HfZrRu$_{2}$Te$_{2}$ (P$\bar{4}$m2, no. 115), neutral v$_\text{Hf}$, under hafnium-rich conditions; ML-DFT (r2SCAN); defect formation energy: 3.7 eV
Im-3m K(100) on R-3m LaCuO2(01-12); ML-r2SCAN+rVV10 with HSE06 band edges (remark: this method failed a lab check); n-type Schottky barrier height: 0.5 eV
La4IrCu (P21/m), (100) surface; ML-DFT (r2SCAN); work function Φ: 2.6 eV
amorphous Mg0.8Si0.2O1.2 on monolayer MoTe2; ML-r2SCAN with hybrid band edges (remark: a learned potential made the glass; this method failed a lab check); conduction band step from MoTe$_{2}$ to Mg$_{0.8}$Si$_{0.2}$O$_{1.2}$: 2.6 eV
Ge/Zn0.125Mg0.875S0.9375Te0.0625 on InP(001); ML-HSE06 + SOC (remark: this method failed a lab check); valence band step from Zn$_{0.125}$Mg$_{0.875}$S$_{0.9375}$Te$_{0.0625}$ to Ge: 2.2 eV
Cd$_{2}$MgBiO$_{6}$ (R$\bar{3}$, no. 148); ML-DFT (r2SCAN); E$_{form}$: -1.3 eV atom⁻¹
V7Zn3Co8O2 (P-4m2); ML-DFT (r2SCAN); estimated electronic band gap: 0.0 eV
KBPO$_{4}$F (Cc, no. 9); ML-DFT (r2SCAN); estimated electronic band gap: 7.2 eV
Mn$_{24}$Ni$_{5}$ (Pnna, no. 52), (101) facet; an ML model of the study of adsorption in HSE06+D4 (starting from r2SCAN's structures); H adsorption energy (HSE06+D4): -0.9 eV
Y$_{2}$Si$_{3}$O$_{3}$N$_{4}$ (P2$_{1}$, no. 4); ML-DFT (r2SCAN); average electron effective mass: 1.3 m_0
GaAs/Ge0.9375Sn0.0625 on GaAs(001); ML-HSE06 + SOC (remark: this method failed a lab check); valence band step from Ge$_{0.9375}$Sn$_{0.0625}$ to GaAs: -0.7 eV
TaMoN(001)/Nb$_{3}$B$_{2}$(110), coincidence cell 2; ML-r2SCAN+rVV10 (remark: this method failed a lab check); ideal work of separation (W$_{sep}$): 3.2 J/m²
amorphous SiO2-Sc2O3-TiO2 (molar ratio 69.5:22:8.5); ML-DFT (r2SCAN) (remark: a learned potential made the glass); energy of formation: -3.2 eV atom⁻¹
MgCd2ZnSe4 (I-4), Ir on Mg's site; ML-DD-RSH-CAM (remark: further charges may be stable); (+/0) thermodynamic transition level above the valence band edge: 1.6 eV
a-ZrO$_{2}$ covered by crystalline W$_{3}$TaC$_{4}$; ML-DFT (r2SCAN) (remark: a learned potential made the glass; this method failed a lab check); effective workfunction Φ$_{eff}$: 4.0 eV
Mn2GeCl6 (C2/m); ML-r2SCAN+U; average electron effective mass: 1.3 m_0
Pt$_{5}$Al$_{2}$Sn (P4/nmm, no. 129), (101) facet; ML-DFT (r2SCAN); work function Φ: 4.8 eV
a-ZrTiLaO$_{x}$N$_{y}$ (Zr:Ti:La = 47:40:13, O:N = 50:50); ML-r2SCAN with HSE06's shift (remark: a learned potential made the glass; this method failed a lab check); estimated Tauc gap: 3.0 eV
La$_{3}$Cu$_{3}$Bi$_{4}$ (I$\bar{4}$3d, no. 220), Ti$_\text{Bi}$; ML-r2SCAN+rVV10 with HSE06 band edges (remark: further charges may be stable); (0/−) thermodynamic transition level above the valence band edge: 0.2 eV
Y2AgAuSe4 (Cmce); ML-DFT (r2SCAN); electronic contribution to the dielectric constant from r2SCAN: 9
Na$_{3}$BiO$_{3}$ (I$\bar{4}$3m, no. 217), Bi$_\text{i}$; ML-hybrid DFT (HSE06) (remark: further charges may be stable); (0/−) thermodynamic transition level above the valence band edge: 2.9 eV
two-layer CrPSe$_{4}$; ML-r2SCAN+rVV10 (remark: this method failed a lab check); work of adhesion (W$_{ad}$): 0.27 J/m²
SrCa$_{4}$O$_{5}$ (R$\bar{3}$m, no. 166), (10$\bar{1}$4) facet, from the bulk band edges; ML-DFT (r2SCAN); IP: 4.2 eV
InSCl (P2$_{1}$/c, no. 14), (100) facet; ML-DFT (r2SCAN); surface energy γ: 0.1 J/m²
Ni$_{4}$Pd$_{3}$Pt$_{9}$ (Pm$\bar{3}$m, no. 221), (111) facet; ML-DFT (r2SCAN); work function Φ: 5.1 eV
β-(In$_{x}$Ga$_{1-x}$)$_{2}$O$_{3}$ (x = 0.25)/β-Ga$_{2}$O$_{3}$, pseudomorphic on β-Al$_{1.25}$In$_{0.25}$Ga$_{0.5}$O$_{3}$(001); an ML model of a dielectric-dependent hybrid + SOC (remark: this method failed a lab check); valence band step from β-Ga$_{2}$O$_{3}$ to β-In$_{0.5}$Ga$_{1.5}$O$_{3}$: 0.2 eV
Sn(100) on CaF2(110) (fluorite structure); ML-r2SCAN+rVV10 (remark: this method failed a lab check); separation work: 0.3 J/m²
TiRe(100)/YBO$_{3}$(100); ML-r2SCAN+rVV10 (remark: this method failed a lab check); ideal work of separation (W$_{sep}$): 1.8 J/m²
P-4m2 AlInAs2(112) [zincblende (110)] on Fd-3m Ge(100); ML-r2SCAN+rVV10 with HSE06 band edges; valence band step from Ge to AlInAs$_{2}$: -0.8 eV
Fe(110)/polar orthorhombic hafnia-structured HfO$_{2}$(210) interface; ML-r2SCAN+rVV10 (remark: this method failed a lab check); separation work: 1.7 J/m²
RbAgZrTe$_{3}$ (Cmcm, no. 63), (010) facet; ML-r2SCAN+rVV10; work function Φ: 2.1 eV
amorphous Hf52Ti24Al24 oxide; ML-DFT (r2SCAN) (remark: a learned potential made the glass); static relative permittivity ε$_{r}$: 19